ML-r2SCAN+rVV10 shifted to the HSE06 gap predicts that AuPtRbSSe2 (space group C2/m, monoclinic) has a zero-frequency electronic birefringence Δn(0) of 0.5. ML-DFT (r2SCAN) gives F12Hf7La (space group P-1, triclinic) a second-order elastic constant C44 of 36 GPa.